- In0.375Al0.625P/AlAs0.0625Sb0.9375 heterojunction on a (001) InAs substrate: ML-HSE06 with spin–orbit coupling (remark: this method failed a lab check) ΔE_v (In0.375Al0.625P relative to AlAs0.0625Sb0.9375) -0.54 eV
- In0.1875Al0.0625Ga0.75As/AlP heterojunction on a (001) In0.0625Ga0.9375P substrate: ML-HSE06 with spin–orbit coupling (remark: this method failed a lab check) ΔE_v (In0.1875Al0.0625Ga0.75As relative to AlP) 1.35 eV
- InAs/Zn0.5Cd0.5Se heterojunction on a (001) Al0.9375Ga0.0625Sb substrate: ML-HSE06 with spin–orbit coupling (remark: this method failed a lab check) ΔE_v (InAs relative to Zn0.5Cd0.5Se) 0.64 eV
- In0.4375Al0.5625As0.75P0.25/In0.0625Al0.9375As0.125P0.875 on In0.4375Al0.5625As0.75P0.25(110): ML-HSE06 with spin–orbit coupling (remark: this method failed a lab check) ΔE_v (In0.4375Al0.5625As0.75P0.25 relative to In0.0625Al0.9375As0.125P0.875) 0.28 eV
- GaAs0.9375P0.0625/GaAs on GaP(110): ML-HSE06 with spin–orbit coupling (remark: this method failed a lab check) ΔE_v (GaAs0.9375P0.0625 relative to GaAs) -0.03 eV
- Si0.09375Ge0.90625/Al0.5Ga0.5As heterojunction on a (001) GaAs0.5Sb0.5 substrate: ML-HSE06 with spin–orbit coupling (remark: this method failed a lab check) ΔE_v (Si0.09375Ge0.90625 relative to Al0.5Ga0.5As) 0.77 eV
- Cd0.125Mg0.875Te/Cd0.75Mg0.25Te heterojunction on a (001) CdTe substrate: ML-HSE06 with spin–orbit coupling (remark: this method failed a lab check) ΔE_v (Cd0.125Mg0.875Te relative to Cd0.75Mg0.25Te) -0.40 eV
- In0.75Al0.25As0.875Sb0.125/InAs0.8125P0.1875 on GaSb(001): ML-HSE06 with spin–orbit coupling (remark: this method failed a lab check) ΔE_v (In0.75Al0.25As0.875Sb0.125 relative to InAs0.8125P0.1875) 0.09 eV
- Si0.9375Ge0.0625/Si0.96875Sn0.03125 heterojunction on a (001) Si0.75Ge0.25 substrate: ML-HSE06 with spin–orbit coupling (remark: this method failed a lab check) ΔE_v (Si0.9375Ge0.0625 relative to Si0.96875Sn0.03125) -0.01 eV
- ZnO/Mg0.125Cd0.0625Zn0.8125O heterojunction on a (0001) GaN substrate: ML-HSE06 with spin–orbit coupling (remark: this method failed a lab check) ΔE_v (ZnO relative to Mg0.125Cd0.0625Zn0.8125O) 0.07 eV
- In0.4375Al0.5625As/AlSb heterojunction on a (110) GaSb substrate: ML-HSE06 with spin–orbit coupling (remark: this method failed a lab check) ΔE_v (In0.4375Al0.5625As relative to AlSb) -0.39 eV
- In0.75Ga0.25As/InP heterojunction on a (110) GaP substrate: ML-HSE06 with spin–orbit coupling (remark: this method failed a lab check) ΔE_v (In0.75Ga0.25As relative to InP) 0.57 eV
- ZnSe/ZnSe0.8125Te0.1875 heterojunction on a (110) GaAs substrate: ML-HSE06 with spin–orbit coupling (remark: this method failed a lab check) ΔE_v (ZnSe relative to ZnSe0.8125Te0.1875) -0.39 eV
- Ge/Si0.96875Sn0.03125 heterojunction on a (001) Si substrate: ML-HSE06 with spin–orbit coupling (remark: this method failed a lab check) ΔE_v (Ge relative to Si0.96875Sn0.03125) 0.93 eV
- In0.5Ga0.5As/In0.125Al0.5Ga0.375As0.25Sb0.75 heterojunction on a (110) Ge substrate: ML-HSE06 with spin–orbit coupling (remark: this method failed a lab check) ΔE_v (In0.5Ga0.5As relative to In0.125Al0.5Ga0.375As0.25Sb0.75) -0.57 eV
- In0.9375Al0.0625As/InP heterojunction on a (110) GaSb substrate: ML-HSE06 with spin–orbit coupling (remark: this method failed a lab check) ΔE_v (In0.9375Al0.0625As relative to InP) 0.25 eV
- In0.75Ga0.25As0.1875P0.8125/Zn0.6875Cd0.3125S0.8125Se0.1875 heterojunction on a (001) AlAs substrate: ML-HSE06 with spin–orbit coupling (remark: this method failed a lab check) ΔE_v (In0.75Ga0.25As0.1875P0.8125 relative to Zn0.6875Cd0.3125S0.8125Se0.1875) 0.99 eV
- In0.8125Al0.1875P/In0.125Al0.5625Ga0.3125As0.625P0.375 heterojunction on a (001) GaAs substrate: ML-HSE06 with spin–orbit coupling (remark: this method failed a lab check) ΔE_v (In0.8125Al0.1875P relative to In0.125Al0.5625Ga0.3125As0.625P0.375) -0.03 eV
- Zn0.1875Cd0.8125Se/GaAs0.4375Sb0.5625 on GaSb(001): ML-HSE06 with spin–orbit coupling (remark: this method failed a lab check) ΔE_v (Zn0.1875Cd0.8125Se relative to GaAs0.4375Sb0.5625) -1.27 eV
- Al0.875Ga0.125As/In0.5Al0.5P heterojunction on a (110) GaAs substrate: ML-HSE06 with spin–orbit coupling (remark: this method failed a lab check) ΔE_v (Al0.875Ga0.125As relative to In0.5Al0.5P) 0.28 eV
- GaSb/In0.125Ga0.875As0.125Sb0.875 heterojunction on a (001) InP substrate: ML-HSE06 with spin–orbit coupling (remark: this method failed a lab check) ΔE_v (GaSb relative to In0.125Ga0.875As0.125Sb0.875) 0.04 eV
- In0.1875Al0.125Ga0.6875As/In0.5Al0.1875Ga0.3125P heterojunction on a (001) Si0.25Ge0.75 substrate: ML-HSE06 with spin–orbit coupling (remark: this method failed a lab check) ΔE_v (In0.1875Al0.125Ga0.6875As relative to In0.5Al0.1875Ga0.3125P) 0.60 eV
- In0.5Ga0.5As/InP0.75Sb0.25 heterojunction on a (001) InP substrate: ML-HSE06 with spin–orbit coupling (remark: this method failed a lab check) ΔE_v (In0.5Ga0.5As relative to InP0.75Sb0.25) -0.17 eV
- InAs0.25P0.75/Zn0.9375Mg0.0625Se0.25Te0.75 heterojunction on a (110) InP substrate: ML-HSE06 with spin–orbit coupling (remark: this method failed a lab check) ΔE_v (InAs0.25P0.75 relative to Zn0.9375Mg0.0625Se0.25Te0.75) -0.10 eV